# Values estimated by a neural network for known or invented materials

Formula & Symmetry & System & Functional & Result \\
\hline
(001)-oriented tetragonal VTlNa$_{2}$O$_{4}$ surface & I$\bar{4}$2m, No. 121 & - & ML-r2SCAN meta-GGA & ionization energy 5.28 eV \\
RbZrTa2N2O2 & Immm & - & ML-r2SCAN meta-GGA & bulk modulus 163 GPa \\
cubic KH & Pm$\bar{3}$m, No. 221 & - & ML-r²SCAN+rVV10 & hole mass 0.90 m_e \\
Ca2Rh3Ga9 & C2/c & (110) surface & ML-r2SCAN meta-GGA & surface energy 1.24 J/m² \\
monoclinic CdAg$_{2}$SiSe$_{2}$S$_{2}$ & C2, No. 5 & - & ML-r2SCAN meta-GGA & formation energy -0.49 eV per atom \\
Y2TaNbGe2 & P-4m2 & - & ML-r2SCAN meta-GGA & formation energy -0.73 eV per atom \\
monoclinic HScP$_{2}$Se$_{3}$S$_{4}$ & C2, No. 5 & - & ML-r²SCAN+rVV10 & electron effective mass 1.06 electron masses \\
rhombohedral Mo$_{3}$S$_{3}$I & R$\bar{3}$, No. 148 & - & ML-HSE06 hybrid DFT & predicted band gap 0.00 eV \\